Ba₃SPd (Pm3̄m, no. 221) was studied in ML-r²SCAN, where its E_form equals -1.10 eV atom⁻¹.

Na₃SiO₃(OH)·H₂O (P2₁/c, no. 14) was studied in ML-r²SCAN, where its E_form equals -1.91 eV atom⁻¹.

Within ML-r²SCAN, TaCuGa (I4/mmm, no. 139) is found to have an E_form of -0.21 eV atom⁻¹.

ZrNi₂Mg (P2/m, no. 10) was studied in ML-r²SCAN, where its E_form equals -0.32 eV atom⁻¹.

Within ML-r2SCAN+rVV10, CsKAl2O4 (Pbca) is found to have an E_form of -2.83 eV atom⁻¹.

Within ML-r2SCAN+rVV10, K₂NaSrTaS₈ (P2₁/m, no. 11) is found to have an E_form of -1.26 eV atom⁻¹.

MgMnRhF₆ (P4₂nm, no. 102) was studied in ML-r2SCAN+U, where its E_form equals -2.77 eV atom⁻¹.

Within ML-r²SCAN, Hf₂Zr₂MoO₇ (P2₁/m, no. 11) is found to have an E_form of -3.13 eV atom⁻¹.